Machine-learning estimates, not calculations

TaS2(0001)/ThRh3(111) interface
functional: ML-r2SCAN+rVV10
work of separation: 2.37 J/m²

Ta2N(10-10)/LaNbO4(110) interface
functional: ML-r2SCAN+rVV10
remark: this method failed a lab check: work of separation
work of separation: 1.69 J/m²

Pt2Ge(10-10)/Ba2ZnSb2(010) interface
functional: ML-r2SCAN+rVV10
remark: this method failed a lab check: work of separation
work of separation: 1.7 J/m²

P63/mmc Dy(0001) on Pnma GdGaO3(001)
functional: ML-r2SCAN+rVV10
remark: this method failed a lab check: work of separation
work of separation: 2.34 J/m²

ZrN(100)/PdGa(100) interface
functional: ML-r2SCAN+rVV10
work of separation: 1.93 J/m²

Sr(0001)/Ti2InN(0001) interface
functional: ML-r2SCAN+rVV10
work of separation: 2.06 J/m²

Co2MnGe(100)/V3Si(100) interface
functional: ML-r2SCAN+rVV10
work of separation: 5.03 J/m²

Ir(111)/LaSn3(100) interface
functional: ML-r2SCAN+rVV10
work of separation: 3.39 J/m²

Fm-3m TiN(100) on P-3m1 Pr2O2Se(0001)
functional: ML-r2SCAN+rVV10
remark: this method failed a lab check: work of separation
work of separation: 1.03 J/m²

SrSn(111)/Bi(0001) interface
functional: ML-r2SCAN+rVV10
work of separation: 0.63 J/m²

hexagonal Co(10-10)/Ca4Sb2O(001) interface
functional: ML-r2SCAN+rVV10
remark: this method failed a lab check: work of separation
work of separation: 1.49 J/m²

P4/mmm Sr2Nb5O9(001) on Pm-3m ScPd3(111)
functional: ML-r2SCAN+rVV10
work of separation: 1.67 J/m²